Estimated by a model fitted to DFT

A nearest-neighbor Mg_Hf–O_i pair in monoclinic hafnium oxide [P21/c] was studied in estimated HSE (remark: shallow levels aren't counted), where its (−2/0) defect level above the top of the valence band equals 1.73 eV.
A nearest-neighbor Al_Si–Sr_Si pair in 4H-silicon carbide was studied in estimated HSE (remark: shallow levels aren't counted), where its (−3/−2) defect level above the top of the valence band equals 2.25 eV.